{"formula": "NaLi5Cd6V5SbO24", "sg": "P1", "case": "neutral O vacancy, O-rich", "xc": "ML-PBEsol", "formation enthalpy [eV]": 2.22}